Machine-learning estimates, not calculations

Q: What does ML-predicted hybrid DFT (HSE06) give for a Sc substitutional on Hf adjacent to an interstitial Cu atom in orthorhombic hafnium(IV) oxide in Pca2₁, No. 29?
A: The pairing energy (Fermi level at the host's own trapped hole's level, positive means attraction) is 0.3 eV.

Q: What does ML-hybrid DFT (HSE06) give for an Al substitutional on La adjacent to a C substitutional on La in A-type lanthanum sesquioxide?
A: The pairing energy (Al_{La} (q = 0) + C_{La} (q = +1) -> (Al_{La}–C_{La}) (q = +1), positive means attraction) is 0.58 eV.

Q: What does ML-hybrid DFT (HSE06) give for an Au substitutional on C adjacent to an In substitutional on Si in 3C-carborundum in F4̄3m, No. 216?
A: The pairing energy (Fermi energy at mid-gap, positive means attraction) is 1.06 eV.

Q: What does estimated hybrid DFT (HSE06) give for an O substitutional adjacent to interstitial C in diamond (carbon)?
A: The pairing energy (Fermi energy at mid-gap, positive means attraction) is 5.34 eV.

Task: estimate the ML-estimated DFT (r2SCAN) result for diffusion of O-site F via O vacancies in tetragonal titanium(IV) oxide in I4₁/amd, No. 141 (anatase, q=+3).
Answer: migration barrier 1.25 eV

Q: What does ML-estimated hybrid DFT (HSE06) give for a Cu substitutional on In adjacent to a Zr substitutional on In in c-diindium trioxide?
A: The pairing energy (Cu_{In} (q = +1) + Zr_{In} (q = +1) -> (Cu_{In}–Zr_{In}) (q = +2), positive means attraction) is -0.16 eV.

Q: What does ML-predicted hybrid DFT (HSE06) give for a C substitutional on Ga adjacent to an interstitial Cl atom in wurtzite gallium mononitride in P6₃mc, No. 186 (remark: shallow levels aren't counted)?
A: The (+/0) defect level below the bottom of the conduction band is 1.02 eV.

Q: What does surrogate DFT (r2SCAN) give for interstitial Sn diffusion in cubic calcium difluoride in Fm3̄m, No. 225 (fluorite-type, q=0)?
A: The migration barrier is 0.88 eV.